Estimates from a network trained on simulations for real and hypothetical materials (not first-principles results):

Formula & Functional & Remark & Effective work function [eV] \\
\hline
Co$_3$Ni/a-ZrO$_2$ interface & ML-r2SCAN & a learned potential made the glass; this method failed a lab check & 4.37 \\